Compound	Space group	Theory	Estimated electronic band gap [eV]
Zr7Ti7ZnIn14Ga15	P1, triclinic	ML-DFT-r2SCAN	0.00
RhAl2In2Te7	R3m, rhombohedral	ML-r²SCAN+D4	0.00
Sc2ZrN3	C2/m	ML-DFT-r2SCAN	0.00
Ba2SrB2S6	C2/m, monoclinic	ML-r²SCAN+rVV10	2.34
Zr3Bi2Te	Cmcm	ML-DFT-r2SCAN	0.00
HgCrBSe4	Imma, orthorhombic	ML-DFT-r2SCAN	0.71
Zr3Cu2N4	R-3m, rhombohedral	ML-DFT-r2SCAN	0.00
Sr2Pt4SnGe3	P-4m2, tetragonal	ML-DFT-r2SCAN	0.00